Learned estimates of DFT results for real and hypothetical materials (not calculations)

| Crystal | Space group | Functional | Conduction-band effective mass [m_e] |
|---|---|---|---|
| Ca5Al2Si2N8 | Pbcn | ML-r²SCAN | 1.16 |
| KMnSn2O6 | C2/c | ML-r²SCAN+U | 1.79 |
| CaSiTeS2 | C2/c | ML-r²SCAN+rVV10 | 0.75 |
| Cs8Fe8SnSi15O48 | P1 | ML-r²SCAN+U | 48 |